Estimates for ideal, clean interfaces

| compound | theory | remark | result |
|---|---|---|---|
| ZrH₂(101)/CaCN₂(011̄2) | ML-predicted r²SCAN+rVV10 | this method failed a lab check: work of separation | interface separation energy 0.96 J/m² |
| GaPO₄(011̄2)/Rh(001) interface | ML-predicted r²SCAN+rVV10 | this method failed a lab check: a work of adhesion's change between two substrates | work of interfacial separation per unit area 1.15 J/m² |
| YB₄(100)/ScTe(101̄0) | ML-predicted r²SCAN+rVV10 | - | interface separation energy 1.12 J/m² |
| I4/mcm Ir3Si(110) on Pmn21 TaIrTe4(001) | ML-predicted r²SCAN+rVV10 | - | interface separation energy 1.98 J/m² |
| Ca₃WO₆(010)/Li₂S(110) | ML-predicted r²SCAN+rVV10 | - | interface separation energy 1.25 J/m² |
| Cr₅B₃(001)/CaWO₄(001) | ML-predicted r²SCAN+rVV10 | this method failed a lab check: work of separation | interface separation energy 2.37 J/m² |
| Sr(0001)/HoHg(111) | ML-predicted r²SCAN+rVV10 | - | interface separation energy 1.52 J/m² |
| ScAl₃(111)/Nb₂GaC(0001) | ML-predicted r²SCAN+rVV10 | - | interface separation energy 3.86 J/m² |